Surrogate-model predictions for known or invented materials

ML-r2SCAN run on Ba3SrAg (#11) finished: absorption of a small sphere in water (700 to 1350 nm) = 8.05 μm²/μm³
ML-r2SCAN run on V6CoGa (#200) finished: absorption of a small sphere in water (700 to 1350 nm) = 2.70 μm²/μm³